* Ge1 Mn2 Ni1 (space group P4/mmm): ML-r²SCAN cell volume per atom 13.2 Å^3/atom
* C2 O6 Pd1 Yb1 (space group P3m1): ML-r²SCAN cell volume per atom 11.8 Å^3/atom